Surrogate-model predictions

According to ML-estimated r²SCAN+rVV10, NbRh$_{3}$(100)/CaP(10-10) (remark: this method failed a lab check: work of separation) has an interfacial work of separation of 3.14 J/m².

At the ML-estimated r²SCAN+rVV10 level, I41/amd Sn(100) on Im-3 IrAs3(110) (remark: this method failed a lab check: work of separation) shows an interfacial work of separation of 1.63 J/m².